intermetallic HfNiCu (No. 63); ML-DFT (r2SCAN); estimated band gap: 0.0 eV
magnesium mercury zinc selenide Mg2HgZn2Se5 (No. 4), Br(Se); an ML model of the study of a defect (r2SCAN+rVV10, against HSE06's band edges, with one trapped carrier's self-interaction removed) (remark: further charges may be stable); defect's formation energy in mid-gap, under the growth that favours it: 0.4 eV
amorphous Ge47Sr28Ti25 oxide; ML-r2SCAN+rVV10 (remark: a learned potential made the glass); density: 4.2 g/cm³
barium lanthanum aluminum oxide BaLaAl3O7 (No. 4); ML-DFT (r2SCAN); mean electron effective mass: 0.5 m_e